Estimates for ideal, clean interfaces

1. CaF<sub>2</sub>(110) (Fm-3m) on Zn<sub>2</sub>PN<sub>3</sub>(100) (Cmc2<sub>1</sub>): ML-r2SCAN+rVV10 separation work 0.8 J m-2
2. Ti<sub>2</sub>N(111) (P4<sub>2</sub>/mnm) on ThTe(110) (Pm-3m): ML-r2SCAN+rVV10 separation work 2.4 J m-2